Ir(100)/1L PbI<sub>2</sub> by ML-r2SCAN+rVV10 with HSE06 band edges (remark: this method failed a lab check) => n-type barrier height 1.03 eV
barium metavanadate (C222<sub>1</sub>) by ML-r2SCANh => optical permittivity ε<sub>opt</sub> 3.88